crystal; symmetry; case; theory; remark; result
K2InNi2HfO8(001); C2/m, #12; -; ML-BEEF-vdW, on RPBE's structures; -; adsorption energy of H by BEEF-vdW -1.34 eV
amorphous 53.8CaO·17La2O3·29.2SiO2; -; -; ML-DFT-r2SCAN; a learned potential made the glass; static dielectric constant 15.1
YAs/AlN(000-1) contact; -; -; ML-DFT-r2SCAN; -; interface energy 2.12 J/m²
W2Ru2O7; Fd-3m, #227; single W ↔ Ru site swap, charge: 0; ML-DFT-r2SCAN; -; energy to exchange two nearby atoms 1.05 eV